Approximate values from a learned model for known or invented materials (not calculations):

Compound	Symmetry	Theory	ε(0)
Bi3Li5Sb2O10	P1, #1	ML-r2SCAN+U, with HSE06's ε∞	19.3